Values estimated by a neural network for materials that may not exist (not first-principles results).

Q: What does ML-r²SCAN give for Ni2BeS6O21 (Cc, monoclinic)?
A: The ω_LO,max is 1400 1/cm.

Q: What does ML-r2SCAN and HSE06 give for ScKF6 (P-1)?
A: The ω_LO,max is 688 1/cm.

Q: What does ML-r²SCAN give for C20H15BrO3S (P21)?
A: The ω_LO,max is 3262 1/cm.

Task: estimate the ML-r²SCAN result for ErSO3F (P21/c, monoclinic).
Answer: ω_LO,max 1103 1/cm

Task: estimate the ML-r²SCAN result for LiPTeO5 (P-1, triclinic).
Answer: ω_LO,max 1172 1/cm

Task: estimate the ML-r2SCAN+U and HSE06 result for NiK4TeO6 (Cm, monoclinic).
Answer: ω_LO,max 674 1/cm

Task: estimate the ML-r²SCAN result for ordered NaTa0.25Nb0.75O3 (R3, rhombohedral).
Answer: ω_LO,max 892 1/cm

Q: What does ML-r2SCAN and r2SCAN+rVV10 give for Tl2GeS3 (P-1, triclinic)?
A: The ω_LO,max is 436 1/cm.

Task: estimate the ML-r2SCAN+rVV10 and r2SCAN result for Sb4As4S11 (Immm, orthorhombic).
Answer: ω_LO,max 369 1/cm

Task: estimate the ML-r²SCAN result for ordered SrMgGe0.5Si0.5 (P4mm, tetragonal).
Answer: ω_LO,max 295 1/cm

Task: estimate the ML-r2SCAN+rVV10 and r2SCAN result for Be5F12 (P21/c, monoclinic).
Answer: ω_LO,max 1136 1/cm

Task: estimate the ML-r²SCAN result for andalusite (Al2SiO5).
Answer: ω_LO,max 1163 1/cm

Task: estimate the ML-r2SCAN and r2SCAN+rVV10 result for CaAg2SnTeSe3 (P63mc).
Answer: ω_LO,max 255 1/cm

Task: estimate the ML-r2SCAN and HSE06 result for Ni2GeS4 (P-1).
Answer: ω_LO,max 426 1/cm

Task: estimate the ML-r2SCAN+rVV10 and r2SCAN result for Tm4TeO5 (C2/m).
Answer: ω_LO,max 626 1/cm

Task: estimate the ML-r²SCAN result for Al2Sr3S6 (I4/mmm, tetragonal).
Answer: ω_LO,max 504 1/cm